* I222 Ag2BaSnSe4(001) on Cmce KO(111): ML-r²SCAN+rVV10 (remark: this method failed a lab check) work of separation (WoS) 0.28 J/m^2
* Mn₆V₄Ni₇Ge₈ in C222₁: ML-DFT (r2SCAN) K0 142 GPa
* crystalline NiTiN2 on amorphous HfO2 with 2 O/nm² between them: ML-DFT (r2SCAN) (remark: a learned potential made the glass) work of separation W_sep without relaxation 3.25 J/m^2
* LiGaFe₅O₈ in P-42m: ML-hybrid DFT (HSE06) estimated E_gap 1.19 eV
* Sc₁₀S₁₉ in P4₂/n: ML-DFT (r2SCAN) estimated E_gap 0.50 eV
* Ba₂CoF₆ (20-1) surface in C2/m: ML-r²SCAN+U surface energy 0.45 J/m^2
* Mg10Zn10Ge2Si18PN39 in P1: ML-DFT (r2SCAN) formation energy per atom -1.05 eV per atom
* OsN₂ in Pmmn: ML-DFT (r2SCAN) (remark: without LO-TO splitting) maximum zone-center phonon frequency (no LO-TO splitting) 926 cm^-1
* Rb₂AgVO₄ in Fddd: ML-r²SCAN+rVV10 shear modulus 13.6 GPa
* junction between GaP₀.₇₅As₀.₂₅ and Al₀.₅Ga₀.₅As₀.₇₅Sb₀.₂₅ on GaAs(001): ML-HSE06+SOC (remark: this method failed a lab check) CBO (second layer relative to the first layer) 0.15 eV
* crystalline MoC/Al₂O₃ stack, interfacial oxygen 4.5 nm⁻²: ML-DFT (r2SCAN) (remark: a learned potential made the glass; this method failed a lab check) effective metal work function 4.53 eV
* La3Ni2Sn2N3 in I4/mmm, neutral N vacancy, N-rich: ML-DFT (r2SCAN) defect formation enthalpy ΔHf 1.58 eV